| Crystal | Space group | Method | Highest polar longitudinal optical phonon frequency [1/cm] |
|---|---|---|---|
| C16H13NO4 | P-1, no. 2 | ML-r2SCAN and r2SCAN+rVV10 | 3328 |
| Br2Ge | C2/m, no. 12 | ML-r2SCAN+U+rVV10 and HSE06 | 217 |